Estimated by a model fitted to DFT

With estimated HSE06, we obtain for the 1NN complex of Cl at an interstitial site with an interstitial Na atom in CaF2 in Fm-3m a fixed-charge binding energy (q = +2) of -0.14 eV.
With ML-predicted HSE06, we obtain for a complex of one Ba atom in place of a host Ga atom and Hf on the In sublattice at nearest-neighbour separation in crystalline InGaZnO4, with Ga and Zn ordered in rows a binding energy at E_F = the valence band's top of 0.04 eV.
Calculations on the F_O-Li_i complex in rutile TiO2 with ML-estimated HSE06 yield a binding energy for all-neutral constituents of -0.08 eV.
With estimated HSE06, we obtain for a P atom occupying an Al site paired with a Zn_Al substitution in wurtzite AlN in P63mc a pair binding energy at total charge -3 of -0.63 eV.
With ML-estimated HSE06, we obtain for the nearest-neighbour configuration of an interstitial O atom and substitutional I on the O site in baddeleyite (ZrO2) an energy gain upon I_O(+1) + O_i(0) → I_O–O_i(+1) of 0.58 eV.
With surrogate HSE06, we obtain for Lu on Zr's site next to Ta on Hf's site in Hf0.5Zr0.5O2 in hafnia's polar orthorhombic form, with Hf and Zr in alternate (001) planes a binding energy (positive if they attract) (Lu_Zr(-1) + Ta_Hf(-4) → Lu_Zr–Ta_Hf(-5)) of -0.35 eV.
With surrogate HSE06, we obtain for P on O's site next to a vacancy of Hf in monoclinic HfO2 in P21/c a fixed-charge binding energy (q = +3) of 8.68 eV.
Calculations on an interstitial vanadium atom adjacent to a Ga-site vacancy in β-gallia in C2/m, monoclinic with ML-estimated hybrid DFT (HSE06) yield a complex binding energy for neutral pair from neutral constituents (energy cost of separating the pair) of 8.32 eV.
With ML-HSE06, we obtain for a nearest-neighbor pair of interstitial C and Ta in place of one In atom in bixbyite In2O3 in Ia-3 an energy released by the reaction Ta_In(+2) + C_i(0) → Ta_In–C_i(+2) of 0.53 eV.
With estimated HSE06, we obtain for Se at a site normally held by O immediately neighbouring C substituting for O in wurtzite BeO in P63mc a binding energy, neutral complex from neutral partners of 1.23 eV.
With ML-HSE06, we obtain for Re substituting for La in the first coordination shell of Ti substituting for La in hexagonal La2O3 an energy released by the reaction Re_La(+1) + Ti_La(0) → Re_La–Ti_La(+1) of 0.54 eV.
With estimated HSE06, we obtain for the Si_B-Co_i pair in BN in F-43m a binding energy (attraction positive) for Si_B(+1) + Co_i(0) → Si_B–Co_i(+1) of 0.56 eV.
Calculations on a complex of C on the N site and Hf on the Ga site in wurtzite GaN with surrogate HSE06 yield a pair binding energy for a Fermi level at the conduction band's bottom of 0.5 eV.
Calculations on a N_i interstitial beside an extra, interstitial Li atom in diamond cubic Si in Fd-3m with surrogate HSE06 yield a binding energy (positive if they attract) (Li_i(+1) + N_i(-1) → Li_i–N_i(0)) of 1.37 eV.
With ML-estimated HSE06, we obtain for arsenic on the oxygen site paired with interstitial fluorine in quartz (SiO2) in P3221 a neutral-state association energy of 3.69 eV.
With ML-HSE06, we obtain for a complex of a V_S vacancy and an extra, interstitial N atom in zinc-blende ZnS in F-43m a defect-pair binding energy for v_S(+2) + N_i(-1) → v_S–N_i(+1) of 2.41 eV.